Machine-learning estimates, not calculations

| crystal | symmetry | system | functional | remark | result |
|---|---|---|---|---|---|
| monoclinic HfO2 | P21/c | Si on Hf's site next to interstitial Ni | estimated HSE06 | - | E_bind ((Si_Hf-Ni_i)[3+] from Si_Hf[0] + Ni_i[3+], > 0 is attractive) 1.49 eV |
| wurtzite AlN | P63mc | La on Al's site next to Si on Al's site | ML-estimated HSE06 | shallow levels aren't counted | charge-state transition level (-/0) referenced to the VBM 5.34 eV |
| 4H-SiC | - | Vac_Si-Cl_i associate | surrogate HSE06 | - | E_bind (neutral defects, > 0 is attractive) 5.77 eV |
| MoS2 | P63/mmc | Lu_i migration, bulk 2H, +3 charge state | ML-predicted HSE06 | - | migration barrier 1.44 eV |